Wherever a method is named below, the value is a machine-learned estimate of what it would give, not a calculation or measurement. Some random noise has been added.

The cluster binding energy (isolated neutral vacancy and dopants minus the neutral cluster) obtained with ML-estimated HSE for a complex of one vacancy and one Mg and two P on adjoining lattice sites in diamond cubic silicon (Fd-3m) is about 5.9 eV.
Note on the fluorine–copper complex (F_Ge–Cu_i) in Ge: pair binding energy for neutral pair from neutral constituents (energy cost of separating the pair) with ML-estimated HSE is 1.68 eV.
The attachment energy (one extra neutral interstitial joining a neutral cluster, positive if bound) that ML-estimated HSE assigns to the complex formed when a single gold interstitial joins the CV cluster in diamond cubic Si (Fd-3m, no. 227) is about 5.7 eV.
Next is a P–Mn defect pair (P_Si–Mnᵢ) in Si (elemental silicon), where ML-estimated HSE puts the binding energy (positive if they attract) (between neutral defects) at 0.4 eV.
The entry for substitutional aluminum paired with substitutional copper in silicon (Si) records the ML-estimated HSE binding energy (neutral pair from neutral constituents, energy cost of separating the pair) as about 0.72 eV.
The ML-estimated HSE prediction for the complex binding energy (neutral pair from neutral constituents, positive = bound) of Au on Ge's site next to interstitial Fe in diamond-cubic Ge (Fd-3m) is 0.9 eV.
[ML-estimated HSE] The Eb for neutral defects (energy cost of separating the pair) for C on Ge's site next to Se on Ge's site in zinc-blende SiGe (F-43m, an ordered alloy) is 0.2 eV.
Here the pairing energy for neutral pair from neutral constituents (> 0 is attractive) for a complex of the Fe interstitial and a C dopant on a Si site (Feᵢ–C_Si) in zinc-blende Si₀.₅Ge₀.₅ (an ordered alloy) is given by ML-estimated HSE as 0.4 eV.
With ML-estimated HSE, the binding energy (positive if they attract) (between neutral defects) for a nearest-neighbor Sn(Ge)–Pt(i) pair in zinc-blende Si0.5Ge0.5 (ordered alloy phase) is 0.2 eV.
For the association energy (> 0 is attractive) for neutral pair from neutral constituents of interstitial Al adjacent to a Fe substitutional on Si (Al_{i}–Fe_{Si}) in zinc-blende Si0.5Ge0.5 (an ordered alloy), ML-estimated HSE yields about 2.32 eV.
As for Ag on Si's site next to Hf on Si's site in diamond cubic Si (Fd-3m), the binding energy of the complex for neutral defects (positive means attraction) with ML-estimated HSE comes out at about 1.28 eV.
ML-estimated HSE binding energy (positive if they attract) (between neutral defects) for a substitutional bismuth impurity at the germanium site next to a zirconium interstitial in zinc blende SiGe (ordered alloy): about 0.2 eV.
In ML-estimated HSE, the pairing energy for neutral pair from neutral constituents (> 0 is attractive) associated with Ba on Si's site next to Zr on Si's site in zinc-blende SiGe (F-43m, an ordered alloy) is 1.1 eV.
